interface of Ba0.5Ca0.5Sn0.75Ti0.25O3 with LaGa0.5Sc0.5O3 on a (001) SrZr0.5Ti0.5O3 substrate by an ML model of a dielectric-dependent hybrid+SOC (remark: this method failed a lab check) -> conduction-band edge of LaGa0.5Sc0.5O3 above that of Ba0.5Ca0.5Sn0.75Ti0.25O3 2.10 eV
interface of Sr0.5Pb0.5HfO3 with NaSbO3 on a (001) LSAT substrate by an ML model of a dielectric-dependent hybrid+SOC (remark: this method failed a lab check) -> conduction-band edge of NaSbO3 above that of Sr0.5Pb0.5HfO3 -2.10 eV